Rough figures, taken from calculations and perturbed at random

Formula, System, Functional, Remark, Result
β-Ga2O3, Al-on-Ga substitution next to a vacant Ga site, approximate HSE06, the host may rearrange around Al_Ga–v_Ga(-2); Al_Ga–v_Ga can rearrange into a lower defect; the host may rearrange around v_Ga(-2); v_Ga can rearrange into a lower defect, binding energy of the complex formed via Al_Ga(0) + v_Ga(-2) → Al_Ga–v_Ga(-2) 0.06 eV
m-ZrO2, first-neighbour pair formed by Ca occupying one Zr site and Mg on the Zr sublattice, approximate HSE06, the host may rearrange around Ca_Zr–Mg_Zr(0); the host may rearrange around Ca_Zr(0), neutral-state association energy 1.48 eV